ML-HSE06 predicts that Cu4CdZnSn2S8 [P-42m] has a predicted bandgap energy of 1.1 eV.

ML-r²SCAN gives monoclinic AgAlSiO4 [Pc, #7] a mh of 8 m_e.

ML-DD-RSH-CAM gives Zr-site Ti (TiZr) in hexagonal Ba2Zr3O8 [P63mc, #186] (remark: further charges may be stable) an E(+/0) - E_VBM of 1.8 eV.

ML-HSE06+SOC gives GaAs0.625Sb0.375/In0.25Al0.75As0.25Sb0.75 on AlAs(001) (remark: this method failed a lab check) a barrier height for holes going from GaAs0.625Sb0.375 to In0.25Al0.75As0.25Sb0.75 of -0.1 eV.

ML-r²SCAN gives hexagonal Nb4RhAs3(10-10) [P63/mmc, #194] a work function Φ of 4.4 eV.

ML-r²SCAN predicts that the (131) surface of Ni2RuRh3 [Fddd] has a work function Φ of 5.0 eV.

ML-r2SCAN+rVV10 predicts that rhombohedral RbK2AcI6 [R3, #146] has a predicted bandgap energy of 4.4 eV.

ML-r²SCAN predicts that Ba2Mg3O5 [P4/nmm] has a mh of 1.7 m_e.

ML-r2SCAN+U gives NaCo(AsO4)F [P1] a conduction-band effective mass of 7 m_e.

ML-r2SCAN+rVV10 predicts that the V2AlC(0001)/Mo2C(101) interface (remark: this method failed a lab check) has an ideal work of separation (W_sep) of 5.1 J m-2.

ML-r²SCAN predicts that rhombohedral Sc2V3Ir [R-3m, #166] has a plasma frequency of 3.0 eV.

ML-r²SCAN predicts that Rh in Ru at 700 K has a Gibbs energy of GB segregation of -0.2 eV.

ML-r2SCAN+rVV10 gives the (10-11) surface of LiTi3Te6 [P-31m] a surface energy of 0.4 J m-2.

ML-HSE06 gives Ca-site Tm (TmCa) in trigonal K2Ca2Ge2O7 [P-31m, #162] (remark: further charges may be stable; 4f levels left out) an E(+/0) - E_VBM of 5.2 eV.

ML-r2SCAN+rVV10 predicts that monoclinic ErH2S3ClO3(1 1 0) [C2/c, #15] (from the bulk band edges) (remark: 4f levels left out) has an E_vac − E_VBM of 6.8 eV.

ML-r²SCAN predicts that monoclinic Gd2Te4O11(0 0 1) [C2/c, #15] has an E_vac − E_VBM of 5.8 eV.